| crystal | theory | interface energy [J/m²] |
|---|---|---|
| ScSe on GaN(000-1) | ML-r2SCAN meta-GGA | -0.10 |
| ScPt₃/Ge (001) metal-semiconductor junction | ML-r2SCAN meta-GGA | 0.37 |
| Sn/InGaP₂ (001) metal-semiconductor junction | ML-r2SCAN meta-GGA | 0.34 |
| PdGa₅/AlP (001) metal-semiconductor junction | ML-r2SCAN meta-GGA | 0.62 |
| Nb₃Pt/Ge (001) metal-semiconductor junction | ML-r2SCAN meta-GGA | 0.73 |
| Be4B on c-BN(001) | ML-r2SCAN meta-GGA | 3.11 |
| NbCr₂/CdSe (0001) metal-semiconductor junction | ML-r2SCAN meta-GGA | 0.49 |
| Ni2Ge on α-Ga2O3(0001) | ML-r2SCAN meta-GGA | 1.53 |
| ZrNi₂Ga/AlGaAs₂ (001) metal-semiconductor junction | ML-r2SCAN meta-GGA | 0.45 |
| MoIr₃/InGaAs₂ (001) metal-semiconductor junction | ML-r2SCAN meta-GGA | 1.34 |
| Ti3Pt on BP(001) | ML-r2SCAN meta-GGA | 0.68 |
| VRh₃/InP (110) metal-semiconductor junction | ML-r2SCAN meta-GGA | 0.14 |
| W₂B/Si (110) metal-semiconductor junction, with B segregated at the interface | ML-r2SCAN meta-GGA | 1.43 |
| ErH₂/SiGe (001) metal-semiconductor junction | ML-r2SCAN meta-GGA | 0.40 |
| WIr₃/AlAs (001) metal-semiconductor junction | ML-r2SCAN meta-GGA | 1.19 |
| PdBi2 on diamond(001) | ML-r2SCAN meta-GGA | 4.63 |
| Pd₃P/Si (110) metal-semiconductor junction, with Al segregated at the interface | ML-r2SCAN meta-GGA | -0.10 |
| HfNi₂Ga/ZnS (001) metal-semiconductor junction | ML-r2SCAN meta-GGA | 0.17 |
| ZrGa on GaAs(001) | ML-r2SCAN meta-GGA | 0.08 |
| Sc₅Si₃/AlN (10-10) metal-semiconductor junction | ML-r2SCAN meta-GGA | 1.51 |
| Sc₅Sn₃/Si (110) metal-semiconductor junction, with In segregated at the interface | ML-r2SCAN meta-GGA | 0.27 |
| Mo/6H-SiC (0001) metal-semiconductor junction | ML-r2SCAN meta-GGA | 1.85 |
| NiBi₂/ZnO (10-10) metal-semiconductor junction | ML-r2SCAN meta-GGA | 0.87 |
| AuIn₂/α-Ga₂O₃ (0001) metal-semiconductor junction | ML-r2SCAN meta-GGA | 1.15 |
| ZrN/AlGaAs₂ (110) metal-semiconductor junction | ML-r2SCAN meta-GGA | 1.54 |
| Hf3Si2 on 4H-SiC(000-1) | ML-r2SCAN meta-GGA | 1.85 |
| Pd₂B/In₂AsP (001) metal-semiconductor junction | ML-r2SCAN meta-GGA | 0.46 |
| Ta₂AlC/GaAs (001) metal-semiconductor junction | ML-r2SCAN meta-GGA | 0.70 |
| CaBi2 on CdZnTe2(001) | ML-r2SCAN meta-GGA | -0.69 |
| TaNi₃/Cd₂SeTe (001) metal-semiconductor junction | ML-r2SCAN meta-GGA | 1.14 |
| NbZn₃/AlGaN₂ (0001) metal-semiconductor junction | ML-r2SCAN meta-GGA | 1.20 |
| Pt2Ga3 on AlGaAs2(110) | ML-r2SCAN meta-GGA | 0.83 |